Predictions of a model fitted to DFT for known or invented materials (not calculations).

According to ML-r2SCAN, a Mg<sub>5</sub>TaGe<sub>4</sub>(510) slab (C2/m) has a work function Φ of 4.14 eV.
According to ML-r²SCAN+rVV10 with HSE06 band edges, Cu(001) on CaTiO3(001) (orthorhombic perovskite structure) has a Schottky barrier to the conduction band of 0.22 eV.
At the ML-r2SCAN level, a dilute Fe impurity in Ni shows a heat of solution ΔH<sub>sol</sub> from the pure element of -0.20 eV.
At the ML-r²SCAN+rVV10 with HSE06 band edges level, P-3m1 La2O3(0001) on Pnma La2TiO5(001) shows an E<sub>v</sub>(La<sub>2</sub>O<sub>3</sub>) - E<sub>v</sub>(La<sub>2</sub>TiO<sub>5</sub>) of 0.38 eV.